{"compound": "hexagonal Co(0001) contact on trirutile MgSb₂O₆(001), fit 2", "method": "ML-r²SCAN+rVV10 with HSE06 band edges", "remark": "this method failed a lab check", "Schottky barrier height for electrons [eV]": 0.60}
{"compound": "B2 NdHg(110) contact on rhombohedral B₆As(101̄1)", "method": "ML-r²SCAN+rVV10 with HSE06 band edges", "remark": "this method failed a lab check; 4f levels left out", "Schottky barrier height for electrons [eV]": 1.44}